Estimates, from a fitted model

compound | ML-estimated band-gap energy [eV]
Cr2NiMnO6 1.45
Co2La2BaGeO8 2.62
Ag3.4Ba6Si3.6S16 3.12
CeNb0.85Ta0.15O4 3.14
K2.1Li0.9Bi 0.52
Fe0.99Co0.01Te2 0.35
TeMo2O6 2.17
CsTi0.15W1.85O6 3.20